(010)-oriented ZnPd₃O₆ surface (Cmmm); ML-DFT-r2SCAN; IP 5.9 eV
PtTa7Nb7WO40 (Cm), (010) surface; ML-DFT-r2SCAN; IP 7.4 eV
CaSn5P4 (P63mc), (10-10) surface; ML-DFT-r2SCAN; IP 4.4 eV
(102)-oriented Zn₄PSe₂I surface (I4̄2m); ML-DFT-r2SCAN; IP 5.8 eV
(010)-oriented Cu₂CdP₈ surface (P2₁/c); ML-r²SCAN+rVV10; IP 4.8 eV
(120)-oriented NdSn₂Se₂I₃ surface (Cm); ML-r²SCAN+rVV10 (remark: 4f levels left out); IP 5.4 eV
(010)-oriented K₄BeSeS₂ surface (P1̄); ML-DFT-r2SCAN; IP 3.1 eV
GdSc3O6 (Pcca), (101) surface; ML-DFT-r2SCAN; IP 5.8 eV
(110)-oriented TlGdSe₂ surface (Fd3̄m); ML-r²SCAN+rVV10; IP 4.7 eV
(0001)-oriented Sb₄Te₃Pt₈Se₁₅ surface (P321); ML-r²SCAN+rVV10; IP 5.2 eV
PbSO3 (R-3), (0001) surface; ML-DFT-r2SCAN; IP 5.3 eV
(010)-oriented Li₂HgS₂ surface (P1̄); ML-DFT-r2SCAN; IP 5.9 eV
(112)-oriented GaPaO₄ surface (I4₁/amd); ML-DFT-r2SCAN; IP 7.1 eV
(130)-oriented BaBiAgSe₃ surface (Cmcm); ML-r²SCAN+rVV10; IP 4.5 eV
Sc6WO12 (R-3), (11-23) surface; ML-r²SCAN+rVV10; IP 6.7 eV
K2Na4Mo5O17 (P1), (102) surface; ML-r²SCAN+rVV10; IP 4.3 eV
calcium gallogermanate (Ca₃Ga₂Ge₄O₁₄) (C2), (110) surface plane; ML-DFT-r2SCAN; IP 7.0 eV
(111)-oriented PtSeS surface (P2₁/c); ML-r²SCAN+rVV10; IP 5.7 eV
(111)-oriented Th₂Ac₂O₇ surface (Fd3̄m); ML-r²SCAN+rVV10; IP 5.0 eV
lithium aluminum iodide (LiAlI₄) (P2/c), (011) surface plane; ML-r²SCAN+rVV10; IP 6.7 eV
(0001)-oriented Zn₈Ga₂O₁₁ surface (P3̄m1); ML-DFT-r2SCAN; IP 6.1 eV
(001)-oriented CoGe₂S₄ surface (C2); ML-DFT-r2SCAN; IP 5.6 eV
(010)-oriented LiNiCr(PO₄)₂ surface (Pc); ML-DFT-r2SCAN; IP 6.2 eV
(101)-oriented NaCaSb surface (Pnma); ML-DFT-r2SCAN; IP 3.4 eV
(023)-oriented Li₂Ca₂US₆ surface (C2/m); ML-r²SCAN+rVV10; IP 5.7 eV
(101)-oriented CaSiP₂ surface (I4̄2d); ML-DFT-r2SCAN; IP 4.1 eV
(101̄4)-oriented CsScTe₂ surface (R3̄m); ML-DFT-r2SCAN; IP 4.2 eV
(010)-oriented RbPSe₂ surface (P1̄); ML-r²SCAN+rVV10; IP 4.5 eV
Sr2NiO3 (P21), (100) surface; ML-DFT-r2SCAN; IP 2.7 eV
B6H14N4 (P21/c), (011) surface; ML-r²SCAN+rVV10; IP 6.6 eV
(100)-oriented Ac₂Ge₂O₇ surface (P2₁/c); ML-DFT-r2SCAN; IP 5.9 eV
(010)-oriented SrMgIn₂O₅ surface (Pbam); ML-DFT-r2SCAN; IP 5.6 eV